Ra vacancy in RaLa2O4 [Fd-3m] (in the growth that favours it most) was studied in ML-r2SCAN with HSE06 band edges (remark: further charges may be stable), where its midgap formation energy equals 1.67 eV.
Within ML-r2SCAN with HSE06 band edges, F_Se in Sn3Zn3Cu6Se4S8 [Cm] (defect formation energy minimized over growth conditions) (remark: further charges may be stable) is found to have a midgap formation energy of 1.15 eV.
Bi_S in silver thiophosphate [Pmn21] (defect formation energy minimized over growth conditions) was studied in ML-r2SCAN with HSE06 band edges (remark: further charges may be stable), where its midgap formation energy equals 2.02 eV.
Te_Hg in mercury telluride [P63mc] (defect formation energy minimized over growth conditions) was studied in ML-r2SCAN+rVV10 with HSE06 band edges (remark: further charges may be stable), where its midgap formation energy equals 1.15 eV.
Mg on Li's site in Li4UO5 [I4/m] (in the growth that favours it most) was studied in ML-r2SCAN with HSE06 band edges (remark: further charges may be stable), where its midgap formation energy equals -0.46 eV.
Within ML-r2SCAN with HSE06 band edges, Cl_O in lanthanum oxytelluride [I4/mmm] (defect formation energy minimized over growth conditions) (remark: further charges may be stable) is found to have a midgap formation energy of 1.13 eV.
H_i in hafnium oxide [Pnma] was studied in an ML model of the study of a defect (r2SCAN, against HSE06's band edges, with one trapped carrier's self-interaction removed) (remark: further charges may be stable), where its defect formation energy at mid-gap under the most favorable growth conditions equals 1.46 eV.
Within ML-r2SCAN with HSE06 band edges, N_O in Sc3YO6 [Ia-3] (defect formation energy minimized over growth conditions) (remark: further charges may be stable) is found to have a midgap formation energy of 1.77 eV.
Interstitial H in Mg2HgCdSe4 [I-42m] was studied in an ML model of the study of a defect (r2SCAN+rVV10, against HSE06's band edges) (remark: further charges may be stable), where its defect formation energy at mid-gap under the most favorable growth conditions equals 1.23 eV.
Within ML-r2SCAN+rVV10 with HSE06 band edges, P_In in In2Ba3P4 [Pnnm] (defect formation energy minimized over growth conditions) (remark: further charges may be stable) is found to have a midgap formation energy of 1.28 eV.
Al_Sn in stannite-type silver zinc tin sulfide (defect formation energy minimized over growth conditions) was studied in ML-r2SCAN with HSE06 band edges (remark: further charges may be stable), where its midgap formation energy equals 0.36 eV.
Interstitial Se in CdSr7Se8 [F-43m] (in the growth that favours it most) was studied in ML-r2SCAN with HSE06 band edges (remark: further charges may be stable), where its midgap formation energy equals 1.08 eV.
Zn_Be in Be3Zn2Te5 [P21] (defect formation energy minimized over growth conditions) was studied in ML-r2SCAN with HSE06 band edges (remark: further charges may be stable), where its midgap formation energy equals 0.01 eV.
Within ML-r2SCAN with HSE06 band edges, P on S's site in RbRuS3 [P21/c] (in the growth that favours it most) (remark: further charges may be stable) is found to have a midgap formation energy of 1.19 eV.
H_i in Ga2In2GeBr6 [I4/mcm] was studied in an ML model of the study of a defect (r2SCAN+rVV10, against HSE06's band edges) (remark: further charges may be stable), where its defect formation energy at mid-gap under the most favorable growth conditions equals 1.24 eV.
N_O in silicon pyrophosphate [P63/m] (defect formation energy minimized over growth conditions) was studied in ML-r2SCAN with HSE06 band edges (remark: further charges may be stable), where its midgap formation energy equals 0.95 eV.